Estimates, from a fitted model

Columns: ML-estimated band gap [eV]; ML-estimated highest phonon frequency [cm^-1]
Mo0.33Ta0.67O2: 0.74 779
Sr1.95Ba0.05AgSi3: 0.39 402
Bi1.82Sb0.18Te2S: 0.27 197
BaZr0.68Ti0.32O3: 3.52 717
InBi2N4Br: 1.57 778
Ge0.1Sn0.9Pb2S3: 0.98 225
AgPTe: 0.85 381
Rb3NaTe0.16W1.84O8: 4.79 951
SiInCuSe4 (space group I-4, no. 82): 1.95 417
Sr6Tb2Y4S2O21: 5.41 929
tellurium monoxide (TeO): 2.18 530
BaLiP3O9: 7.88 1254
LiSmS2 (space group R-3m, no. 166): 3.08 308
Ca2YTaO6: 4.67 784
Ni0.84Zn0.16O: 3.80 522
K3PrBr6: 4.92 183
LuCd0.2Fe1.8O4: 1.45 703
Cd0.95In0.05Se: 1.82 198
ZnCu2SeS4 (space group P32, no. 145): 1.83 394
Gd0.58Y1.42O3: 5.45 613
ErV2BiS8: 1.02 455
In1.9Ho0.1BP3O12: 5.37 1349
Zn0.41Cd0.59S: 2.80 328
Pt0.48S0.52: 1.00 465
Ga1.9Sn0.1O3: 4.92 784
Cu2Ag1.84K0.16O3: 1.29 628
Li2Mg(SnS3)2 (space group Fdd2, no. 43): 2.77 416
Li2Fe0.99Mn0.01SnSe4: 1.34 326
K2FeCuS4: 1.17 420
TlGaGe6Bi6Te17: 0.32 204
H6C20Br12N2O2: 1.87 3030
Sm2MnO4: 3.15 599